{"formula": "orthorhombic Al2CaFeRh4Te2", "sg": "Cmcm", "xc": "ML-r²SCAN, quasi-harmonic to first order", "αV/3 at room temperature (r2SCAN) [ppm/°C]": 12.2}